A fitted model's guesses for possibly hypothetical materials (not first-principles results)

## monolayer MoSi2N4 on Ru(10-11)
ML-r2SCAN+rVV10 results
unrelaxed separation energy per unit area: 0.62 J/m^2

## single-layer MoSi2N4 in contact with Ru(10-10)
ML-r2SCAN+rVV10 results
unrelaxed separation energy per unit area: 0.62 J/m^2

## single-layer SnO in contact with Pt(100)
ML-r2SCAN+rVV10 results
unrelaxed separation energy per unit area: 2.82 J/m^2

## monolayer ZrNCl on HfN(100)
ML-r2SCAN+rVV10 results
unrelaxed separation energy per unit area: 1.50 J/m^2